Machine-learning estimates, not calculations

1. Fd-3m Lu2Ti2O7(100) on Fm-3m YN(100): ML-predicted r2SCAN+rVV10 ideal work of separation 1.1 J m⁻²
2. bcc Li(111) with an α-Th(111) overlayer: ML-predicted r2SCAN+rVV10 ideal work of separation 1.2 J m⁻²
3. orthorhombic PbBr2(001) with a tetragonal NbAs(101) overlayer: ML-predicted r2SCAN+rVV10 (remark: this method failed a lab check: work of separation) ideal work of separation 1 J m⁻²
4. zinc-blende ZnTe(110) with a NaCl-type ThSe(100) overlayer: ML-predicted r2SCAN+rVV10 (remark: this method failed a lab check: work of separation) ideal work of separation 0.7 J m⁻²
5. rhombohedral GaF3(01-12) with a cubic NbC(100) overlayer: ML-predicted r2SCAN+rVV10 (remark: this method failed a lab check: work of separation) ideal work of separation 0.9 J m⁻²
6. hexagonal Re(10-11) with a 413 MAX phase AlTi4N3(0001) overlayer: ML-predicted r2SCAN+rVV10 ideal work of separation 6 J m⁻²
7. cubic InP(111)A with a cubic LaH2(111) overlayer: ML-predicted r2SCAN+rVV10 (remark: this method failed a lab check: work of separation) ideal work of separation 1.6 J m⁻²
8. CuZn(110) deposited on orthorhombic perovskite-structured CaSnO3(001): ML-predicted r2SCAN+rVV10 (remark: this method failed a lab check: a work of adhesion's change between two substrates) ideal work of separation 1.2 J m⁻²
9. cubic Rb2PtCl6(111) with a hexagonal Ru(0001) overlayer: ML-predicted r2SCAN+rVV10 (remark: this method failed a lab check: work of separation) ideal work of separation 0.9 J m⁻²
10. L12 Ni3Si(110) with an orthorhombic Fe3Al2Si4(010) overlayer: ML-predicted r2SCAN+rVV10 ideal work of separation 4.9 J m⁻²
11. scheelite CaWO4(001) with an orthorhombic MoP2(010) overlayer: ML-predicted r2SCAN+rVV10 (remark: this method failed a lab check: work of separation) ideal work of separation 0.3 J m⁻²
12. hexagonal LaZn5(0001) with a cubic ZrRh3(111) overlayer: ML-predicted r2SCAN+rVV10 ideal work of separation 3.9 J m⁻²
13. Cmcm ZrGe2(010) on F-43m GaSb(100): ML-predicted r2SCAN+rVV10 (remark: this method failed a lab check: work of separation) ideal work of separation 1.8 J m⁻²
14. tetragonal Mo5Si3(101) with an α-V3S(101) overlayer: ML-predicted r2SCAN+rVV10 ideal work of separation 4.6 J m⁻²
15. cubic KHgF3(110) with a trigonal GeO2(10-10) overlayer: ML-predicted r2SCAN+rVV10 ideal work of separation 1.7 J m⁻²
16. zinc-blende ZnTe(111)B with a MAX-phase Zr2InN(0001) overlayer: ML-predicted r2SCAN+rVV10 (remark: this method failed a lab check: work of separation) ideal work of separation 2.3 J m⁻²
17. cubic CsF(110) with a TiO2(101) [I41/amd] overlayer: ML-predicted r2SCAN+rVV10 ideal work of separation 0.7 J m⁻²
18. D8m V5Si3(100) with a cubic Fe(100) overlayer: ML-predicted r2SCAN+rVV10 ideal work of separation 4.8 J m⁻²
19. I-43m Pd16S7(110) on Fm-3m Ir(110): ML-predicted r2SCAN+rVV10 ideal work of separation 3.9 J m⁻²
20. chalcopyrite CuAlTe2(001) with an anti-ThCr2Si2-type Gd2BiO2(001) overlayer: ML-predicted r2SCAN+rVV10 (remark: this method failed a lab check: work of separation) ideal work of separation 1.8 J m⁻²
21. cubic MgTe2(100) with a PbFCl-type BaHCl(001) overlayer: ML-predicted r2SCAN+rVV10 ideal work of separation 0.2 J m⁻²
22. monoclinic Pt5Se4(001) with a tetragonal Zr5Te4(110) overlayer: ML-predicted r2SCAN+rVV10 ideal work of separation 1.2 J m⁻²
23. Ru(0001) deposited on tungsten carbide-structured MoC(10−10): ML-predicted r2SCAN+rVV10 (remark: this method has passed no lab check, and failed one on pairs that react) ideal work of separation 5.4 J m⁻²
24. Fm-3m GeTe(110) on P4mm BaTiO3(210): ML-predicted r2SCAN+rVV10 ideal work of separation 0.8 J m⁻²